1. La4AgTe12Ru3Rh4 (P6/m): ML-r2SCAN meta-GGA (remark: without LO-TO splitting) ω_max(Γ) 226 cm^-1
2. C14H11BrN2O4 (No. 2): ML-r2SCAN+rVV10 (remark: without LO-TO splitting) ω_max(Γ) 3185 cm^-1
3. Ag1 Ga1 O4 Pd1 (No. 74): ML-r2SCAN meta-GGA (remark: without LO-TO splitting) ω_max(Γ) 625 cm^-1
4. LaY2SiTe2 (P-43m): ML-r2SCAN+rVV10 (remark: without LO-TO splitting) ω_max(Γ) 244 cm^-1
5. Al2 Ge2 O8 Sr1 (No. 147): ML-r2SCAN meta-GGA (remark: without LO-TO splitting) ω_max(Γ) 1021 cm^-1
6. Cu1 F6 Ge1 (No. 148): ML-r2SCAN+U (remark: without LO-TO splitting) ω_max(Γ) 649 cm^-1
7. GdPaZr6O16 (Cmc21): ML-r2SCAN meta-GGA (remark: without LO-TO splitting) ω_max(Γ) 771 cm^-1
8. Be8 Cd1 Mg1 Se5 Te5 (No. 15): ML-r2SCAN+rVV10 (remark: without LO-TO splitting) ω_max(Γ) 581 cm^-1
9. fischesserite (Ag3AuSe2): ML-r2SCAN meta-GGA (remark: without LO-TO splitting) ω_max(Γ) 206 cm^-1
10. O6 Rh1 U1 Y1 (No. 163): ML-r2SCAN meta-GGA (remark: without LO-TO splitting) ω_max(Γ) 709 cm^-1
11. F6 Sc1 V1 Zn1 (No. 114): ML-r2SCAN+U (remark: without LO-TO splitting) ω_max(Γ) 522 cm^-1
12. Br8 Na1 S2 Ta1 (No. 148): ML-r2SCAN+U (remark: without LO-TO splitting) ω_max(Γ) 416 cm^-1
13. Bi2 Cu2 O5 (No. 45): ML-r2SCAN meta-GGA (remark: without LO-TO splitting) ω_max(Γ) 610 cm^-1
14. Cu1 Hg1 O3 Sb1 (No. 9): ML-r2SCAN meta-GGA (remark: without LO-TO splitting) ω_max(Γ) 734 cm^-1
15. KB12 (Fm-3m): ML-r2SCAN meta-GGA (remark: without LO-TO splitting) ω_max(Γ) 1107 cm^-1
16. FeTi2TaO8 (Amm2): ML-r2SCAN+U (remark: without LO-TO splitting) ω_max(Γ) 838 cm^-1
17. Ag2 Cd1 Se1 Sn1 Te3 (No. 8): ML-r2SCAN+rVV10 (remark: without LO-TO splitting) ω_max(Γ) 212 cm^-1
18. Bi4 O7 S1 Zn2 (No. 12): ML-r2SCAN+rVV10 (remark: without LO-TO splitting) ω_max(Γ) 642 cm^-1
19. Pd3 Sc2 Sr1 (No. 189): ML-r2SCAN meta-GGA (remark: without LO-TO splitting) ω_max(Γ) 227 cm^-1
20. MgCo3Cu2PdF14 (Cc): ML-r2SCAN+U (remark: without LO-TO splitting) ω_max(Γ) 548 cm^-1
21. O8 S2 Sn1 Sr1 (No. 163): ML-r2SCAN+U (remark: without LO-TO splitting) ω_max(Γ) 1193 cm^-1
22. O3 P1 Y1 (No. 160): ML-r2SCAN meta-GGA (remark: without LO-TO splitting) ω_max(Γ) 949 cm^-1
23. Cr1 O3 V1 (No. 148): ML-r2SCAN+U (remark: without LO-TO splitting) ω_max(Γ) 663 cm^-1
24. Cr4InAs3O12 (P-1): ML-r2SCAN+U (remark: without LO-TO splitting) ω_max(Γ) 829 cm^-1